* AgRb5As2 [P-421m]: ML-r2SCAN+rVV10 cohesive energy per atom 2.10 eV per atom
* CuCrK2F5 [R3m]: ML-r2SCAN shifted to the HSE06 gap energy at which direct absorption first reaches 10 per micrometre 4.09 eV
* AlGaO3 [R-3], silicon on the gallium site (Si(Ga)): ML-r2SCAN, against HSE06's band edges deepest defect energy level (above the VBM or below the CBM, whichever is closer) 0.64 eV
* InMnZn2 [Fm-3m]: ML-r²SCAN spin polarization P at the Fermi energy -25 %